Machine-learning estimates, not calculations

Zr(0001) on Y2Si2O7(111) (thortveitite structure)
functional: estimated r2SCAN+rVV10
remark: this method failed a lab check: a work of adhesion's change between two substrates
interfacial work of separation: 1.7 J m⁻²

tetragonal BAsO4 (100) with a fcc Au (100) overlayer
functional: estimated r2SCAN+rVV10
remark: this method failed a lab check: work of separation
interfacial work of separation: 0.4 J m⁻²

tetragonal CuAl2 (101) with a trigonal Ti2O (10-10) overlayer
functional: estimated r2SCAN+rVV10
interfacial work of separation: 3.5 J m⁻²

Fm-3m LaS(100) on P21/c MoO2(010)
functional: estimated r2SCAN+rVV10
interfacial work of separation: 2.1 J m⁻²

P-62m Pd2Ge(10-10) on F-43m SiC(110)
functional: estimated r2SCAN+rVV10
remark: this method failed a lab check: work of separation
interfacial work of separation: 2.7 J m⁻²

cubic SrTiO3 (110) with a cubic TiRu (111) overlayer
functional: estimated r2SCAN+rVV10
remark: this method failed a lab check: work of separation
interfacial work of separation: 2.3 J m⁻²

Pnnm NiSb2(110) on Fd-3m MgAl2O4(100)
functional: estimated r2SCAN+rVV10
remark: this method failed a lab check: work of separation
interfacial work of separation: 1.2 J m⁻²

Im-3m Ta(100) on R-3 ScCl3(0001)
functional: estimated r2SCAN+rVV10
remark: this method failed a lab check: work of separation
interfacial work of separation: 0.7 J m⁻²

cubic K2Pt (110) with an orthorhombic LiB3O5 (100) overlayer
functional: estimated r2SCAN+rVV10
interfacial work of separation: 1.1 J m⁻²

cubic BP (110) with a cubic Na2S (111) overlayer
functional: estimated r2SCAN+rVV10
interfacial work of separation: 0.4 J m⁻²

cubic BeSe (100) with an orthorhombic ZrSi (010) overlayer
functional: estimated r2SCAN+rVV10
remark: this method failed a lab check: work of separation
interfacial work of separation: 1.5 J m⁻²

orthorhombic Ca2Ge (001) with a β-TeO3 (01-12) overlayer
functional: estimated r2SCAN+rVV10
interfacial work of separation: 4.8 J m⁻²

trigonal SrZn2As2 (10-11) with a cubic FeRh (100) overlayer
functional: estimated r2SCAN+rVV10
remark: this method failed a lab check: work of separation
interfacial work of separation: 1.8 J m⁻²

tetragonal Nb5Te4 (110) with a cubic RuAl (100) overlayer
functional: estimated r2SCAN+rVV10
interfacial work of separation: 3.1 J m⁻²

cubic YB6 (111) with a cubic LuMg (111) overlayer
functional: estimated r2SCAN+rVV10
interfacial work of separation: 2.1 J m⁻²

P4/mmm TaRu(111) on Fm-3m Au(110)
functional: estimated r2SCAN+rVV10
interfacial work of separation: 4 J m⁻²